Values estimated by a neural network for known or invented materials (not simulated directly)

| Crystal | Symmetry | Method | Remark | Result |
|---|---|---|---|---|
| CaGaF5 | C2/c | ML-r2SCAN+rVV10 | - | bulk modulus K 84 GPa |
| a-Si–Ba–O–N (22.2 at.% Si, 17.4 at.% Ba, 57.3 at.% O and 3 at.% N) | - | ML-r2SCAN+rVV10 | a learned potential made the glass | Young modulus 56 GPa |
| junction between Hg0.4375Cd0.5625S0.6875Se0.3125 and AlxGa1−xSb (x = 0.6875) on In0.875Ga0.125As(001) | - | ML-HSE06 + SOC | this method failed a lab check | ΔEc (Al0.6875Ga0.3125Sb relative to Hg0.4375Cd0.5625S0.6875Se0.3125) 1.45 eV |
| Be2Fe3Se3Te2(100) surface | Imm2 | an ML model of the study of adsorption in HSE06 (starting from r2SCAN's structures) | - | H adsorption energy (HSE06) 0.31 eV |
| a-Ti27.4La5.5Si1.4O65.8 | - | ML-r2SCAN with HSE06's shift | a learned potential made the glass; this method failed a lab check | predicted optical band gap Eg from the Tauc plot 4.15 eV |
| MnFe7Si8O28 | P1 | ML-HSE | - | predicted energy band gap 2.68 eV |
| junction between CaSnO3 and PbHfxTi1−xO3 (x = 0.75) on SrZr0.25Sn0.75O3(001) | - | an ML model of a dielectric-dependent hybrid + SOC | this method failed a lab check | ΔEc (PbHf0.75Ti0.25O3 relative to CaSnO3) 0.20 eV |
| SrMgPt2Ga2 | P-3m1 | ML-r²SCAN | - | bulk modulus K 84 GPa |
| a-Y15.2Si14.1Al7.8O62.8 | - | ML-HSE | a learned potential made the glass | predicted gap with tail states 5.63 eV |
| Pt3Sn(111) on HfN(001) (rock salt structure) | - | ML-r2SCAN+rVV10 | this method failed a lab check | ideal work of separation 3.46 J/m2 |
| antiperovskite Ti3AlC(100)/cuprite Cu2O(110) stack | - | ML-r2SCAN+rVV10 | this method failed a lab check | ideal work of separation 3.88 J/m2 |
| cubic PtSn2(111)/antiferroelectric PbZrO3(001) stack | - | ML-r2SCAN+rVV10 | this method failed a lab check | ideal work of separation 0.84 J/m2 |